formula	space group	system	theory	remark	result
P-6m2 WC(10-11) on Pnna GeAsSe(001)	-	-	ML-r²SCAN+rVV10 with HSE06 band edges	this method failed a lab check	EF − Ev at the interface 1.0 eV
NbPt4In3	I4/mmm	-	ML-r2SCAN meta-GGA	-	interband imaginary permittivity ε″ at 5 eV 9
PtS	Cmce	-	ML-r²SCAN+rVV10	-	vib. free energy (1000 K) -326 meV/atom
ZnBeSe2	Pna21	temperature: 300 K	ML-r2SCAN meta-GGA	-	50% thermal conductivity accumulation frequency 46 cm^-1
RbCl(100) on top of Ge3N4(10-10)	-	-	ML-r²SCAN+rVV10	-	minimum distance across the interface d_min 2.3 Å
Na2TlSbH2Se2O4	C2/c	-	ML-r2SCAN meta-GGA	-	average volume per atom 17 Å³ per atom
BaSrTi2O6(100) [perovskite (110)]/TeO2(110) interface	-	-	ML-r²SCAN+rVV10 with HSE06 band edges	-	conduction band step from TeO2 to BaSrTi2O6 -1.3 eV
Sr2YZrP4	P2/m	-	ML-r2SCAN meta-GGA	-	interband imaginary permittivity ε″ at 1 eV 10